These calculated values have been blurred a little, so none is exact

crystal  case  functional  remark  result
orthorhombic Si2N2O  1NN complex of O on the N sublattice with the N vacancy  approximate HSE06  some electrons of O_N(-3) may be the host's own; v_N can rearrange into a lower defect  complex binding energy with E_F at the conduction band's bottom -0.99 eV
monoclinic ZrO2  Nb occupying one Zr site as a nearest neighbour of Si on the Zr sublattice  approximate HSE06  -  energy lowering upon pairing, Nb_Zr(-1) + Si_Zr(0) → Nb_Zr–Si_Zr(-1) 0.13 eV